Predictions of a model fitted to DFT for known or invented materials (not calculations).

trigonal Li3Ca2Mg2CuP4 [P-3m1] by ML-HSEsol -> optical dielectric constant 7.54